Estimated by a model fitted to DFT

Calculations on VH2(111)/Al6Ge5(10-11) with estimated r2SCAN+rVV10 (remark: this method failed a lab check: work of separation) yield a separation work of 1.31 J/m2.
With estimated r2SCAN+rVV10, we obtain for YSF(10-10)/NaCl(110) a separation work of 0.55 J/m2.
Calculations on I4/mcm Fe2B(001) on I4/mmm In(110) with estimated r2SCAN+rVV10 yield a separation work of 2.51 J/m2.
Calculations on NbO(110)/cubic TaN(100) with estimated r2SCAN+rVV10 yield a separation work of 1.93 J/m2.
Calculations on Sr(001) bonded to BaO-terminated BaTiO3(001) with estimated r2SCAN+rVV10 (remark: this method failed a lab check: a work of adhesion's change between two substrates) yield an ideal work of separation (W_sep) of 0.42 J/m2.
Calculations on MnIr(110)/BaZnOS(011) with estimated r2SCAN+rVV10 (remark: this method failed a lab check: work of separation) yield a separation work of 1.57 J/m2.
Calculations on ZnSnF6(01-12)/Cu3VS4(110) with estimated r2SCAN+rVV10 yield a separation work of 0.47 J/m2.
With estimated r2SCAN+rVV10, we obtain for V3Ge(100)/ZnGeN2(010) (remark: this method failed a lab check: work of separation) a separation work of 2.96 J/m2.
Calculations on VB2(10-11)/NiAs(10-10) with estimated r2SCAN+rVV10 yield a separation work of 1.81 J/m2.
Calculations on ZrIr3(100)/MgAl2O4(100) with estimated r2SCAN+rVV10 (remark: this method failed a lab check: work of separation) yield a separation work of 2.62 J/m2.
With estimated r2SCAN+rVV10, we obtain for LiC(011)/ZnF2(100) a separation work of 0.74 J/m2.
With estimated r2SCAN+rVV10, we obtain for Mn5Ge3(10-10)/Bi2Ru2O7(110) a separation work of 2.66 J/m2.